NdAuIn₂ (Cmcm), (001) facet by ML-r²SCAN → E_surf 0.93 J/m²